Surrogate-model predictions

* 4H-carborundum, As-on-Si substitution adjacent to vanadium in an interstitial position: ML-DFT-HSE06 binding energy (positive if they attract) (As_Si(+1) + vanadium_i(0) → As_Si–vanadium_i(+1)) 0.31 eV
* monoclinic hafnium(IV) oxide, Be-on-Hf substitution adjacent to Li in an interstitial position ($\mathrm{Be_{Hf}}$–$\mathrm{Li_{i}}$): estimated DFT-HSE06 (remark: shallow levels aren't counted) transition level below conduction band (+1/-1) 4.55 eV
* zircon-type hafnium(IV) silicate, Sc-on-Hf substitution adjacent to a Sn-on-Si substitution (ScHf–SnSi): estimated DFT-HSE06 binding energy (positive if they attract) (Fermi level at mid-gap) 0.1 eV
* C (space group Fd-3m), As on C's site next to interstitial Na: ML-predicted DFT-HSE06 binding energy (positive if they attract) (As_C(+1) + Na_i(+1) → As_C–Na_i(+2)) -1.29 eV
* silicon(IV) oxide (space group #154), Zn diffusing interstitially, α-quartz, +1 charge state: estimated DFT-r2SCAN migration barrier 0.16 eV
* wurtzite gallium mononitride (space group #186), Hf-on-Ga substitution adjacent to a Mn-on-Ga substitution (HfGa–MnGa): ML-predicted DFT-HSE06 (remark: shallow levels aren't counted) transition level above valence band (+2/+1) 0.41 eV
* hafnium zirconate (space group #7), Na-on-Zr substitution adjacent to a Sc-on-Hf substitution (NaZr–ScHf), ordered alloy phase: estimated DFT-HSE06 binding energy (positive if they attract) (Na_Zr(0) + Sc_Hf(-1) → Na_Zr–Sc_Hf(-1)) 0.58 eV
* cadmium(II) telluride (space group #216), Sb diffusing interstitially, zinc-blende, +3 charge state: estimated DFT-r2SCAN migration barrier 1 eV
* zircon-type ZrSiO$_{4}$, B-on-Si substitution adjacent to a C-on-Si substitution (BSi–CSi): ML-estimated DFT-HSE06 binding energy (positive if they attract) (B_Si(0) + C_Si(+1) → B_Si–C_Si(+1)) 0.55 eV
* CuAu-I ordered InGaAs2 (space group P-4m2), Ge on In's site next to Y on Ga's site, an ordered alloy: ML-DFT-HSE06 binding energy (positive if they attract) (between neutral defects) 0.13 eV
* ZnO (space group P63mc), Ti migration by the interstitial mechanism, wurtzite, charge +4: ML-predicted DFT-r2SCAN migration barrier 1.39 eV
* Si (space group Fd-3m), Co migration by the interstitial mechanism, diamond-cubic, charge +2: ML-estimated DFT-r2SCAN migration barrier 0.67 eV